Estimates, from a fitted model

For each compound: ML-estimated hardness [HV]; ML-estimated Debye temperature [K]
MnB₁.₉P₀.₁ 1800, 822
Ag₃CsSe₅Tm₂ 140, 190
MnNb₂Ni₅O₁₅Tm₂ 1000, 484
ordered TiGe₀.₁₂₅Si₀.₈₇₅ 1500, 631
DyFe2.43Al0.57 629, 325
BMoPd 1100, 437
F₂AlC 722, 607
Ta₀.₇₇Nb₀.₂₃C₀.₉₄ 1700, 620
SnCu₃S 200, 245
ordered Al₀.₂₅Ga₀.₇₅Ti 470, 457
BaLuV2AgO8 490, 314
Co₀.₀₅Ag₁.₉₉SnZn₀.₉₅Cu₀.₀₁S₄ 220, 233
Li₈GeS₆ 260, 423
Zr0.28Ta0.72B2 2600, 704
Hf₂.₁₂Ni₂Sn₀.₈₈ 1200, 315
Cs3BiSe3 68, 113
SiS₂O₈ 531, 510
Co₀.₀₄V₀.₉₆C 2900, 890
Ag₂₃V₃Yb₆ 210, 187
Ti₀.₁₂₃V₂.₂₉Cr₀.₃Bi₀.₂₈₇O₅ 1100, 507
TiMn₂O₆ 1200, 703
B₂PdC₂ 1300, 560
Ni₀.₂₆Cr₀.₇₄As₂ 739, 369
Ti₀.₂₃Hf₀.₇₇C 2900, 598
SmAl2Sn2 [P-3m1] 290, 257
Pd₃FeGd 390, 259
Al₃Ho₃B₂O₁₂ 1400, 605
Fe2Co 290, 472
Pb₅Cu₆ 280, 187
ZnTb₂SO₃ 569, 367
TmSi₂B [P6₂22, #180] 900, 454
Y₆SO₁₂ 800, 492